Rough figures, taken from calculations and perturbed at random

The N-F pair (N_O–Fᵢ) in monoclinic HfO₂ in P2₁/c was studied in approximate HSE (remark: N_O–F_i(0) can rearrange into a lower defect; N_O–F_i can rearrange into a lower defect; the host may rearrange around F_i(0); F_i can rearrange into a lower defect), where its association energy (positive means attraction) for neutral defects equals 1.76 eV.